Source of all values: a machine-learned model estimating the named method's output, not calculations or measurements. Some random noise has been added.

The table lists the ML-estimated r2SCAN+rVV10 relaxed separation work for Au(001) deposited over a sheet density of 8.5e14 C atoms per cm² on scheelite-type HfGeO4(001) (remark: this method failed a lab check: a work of adhesion's change between two substrates) as 0.59 J/m2.
With exchange and correlation described by ML-estimated r2SCAN+rVV10, the work of separation (relaxed separated slabs minus the joined interface, per unit area, with the impurity on its preferred side) for a film of TiN(001) on Hf-ended orthorhombic perovskite-type SrHfO3(101) with O at a dose of 4.5e14 cm^-2 at the interface (remark: this method failed a lab check: a work of adhesion's change between two substrates) is 1.6 J/m2.
For B at a site normally held by Si next to substitutional Sr on the Si site in SiGe, ML-estimated HSE06 gives the neutral-state binding energy as about 0.9 eV.
Based on ML-estimated r2SCAN+rVV10, the work of separation after relaxation for Cd(0001) on BaWO4(001) (scheelite structure) with 3.2 atoms/nm² of Zr between them (remark: this method failed a lab check: a work of adhesion's change between two substrates) is estimated at 0.80 J/m².
Result for SiGe (F-43m) containing substitutional vanadium on the Si site and a single Ru interstitial as nearest neighbours, ML-estimated HSE06 level, neutral binding energy (referenced to the two isolated neutral defects, positive if pairing is favoured): about 1.5 eV.
In the ML-estimated HSE06 description of Nb on the La sublattice and one Pd atom in an interstitial position side by side in hexagonal La2O3, the pairing energy (isolated neutral defects minus neutral pair, positive if bound) is about 1.4 eV.
The ML-estimated HSE06 number for the pair binding energy of a pair of adjacent defects in SiGe, ordered as zinc blende (the real alloy is random) comprising substitutional Ga on the Ge site and S at a site normally held by Si (remark: all defects neutral) is 1.7 eV.
Density functional theory with ML-estimated HSE06 puts the pair binding energy (energy of the isolated neutral defects minus that of the neutral pair) for ZrO2 in which an empty O lattice site has captured one B atom in an interstitial position at about 0.6 eV.
We report the ML-estimated HSE06 binding energy (neutral pair relative to its separate neutral parts, positive if bound) for the Pt_i defect directly beside an extra Zn atom between lattice sites in SiGe (F-43m) as 1.2 eV.
Within ML-estimated HSE06, the binding energy (neutral pair relative to its separate neutral parts, positive if bound) for a complex of Se on the Ge sublattice and a single F atom replacing Ge at nearest-neighbour separation in SiGe, ordered as zinc blende (the real alloy is random) comes to 1.7 eV.
Turning to an interface between TiAl and SiGe(110) containing one Au atom in an interstitial position (remark: an idealized interface), the ML-estimated r2SCAN interfacial segregation energy (energy at the preferred interface site, taking the semiconductor interior as zero) amounts to -2.3 eV.
With ML-estimated HSE06, the pair dissociation energy (energy needed to split the neutral pair into isolated neutral defects) for a single P atom replacing B paired with an empty B lattice site at nearest-neighbour distance in bulk hexagonal BN is 5.19 eV.
